Crystal  Space group  System  Method  Remark  Result
Bi2TeO6(110) on a Ge(100) substrate, fit 2  -  -  ML-r2SCAN+rVV10 with HSE06 band edges  -  valence band offset Ev(film) − Ev(substrate) -2.68 eV
Mg2ZnP2  P3m1, trigonal  substitutional cobalt impurity at the magnesium site (Co_Mg)  ML-HSE06  further charges may be stable  E(−1/0) - E_VBM 1.14 eV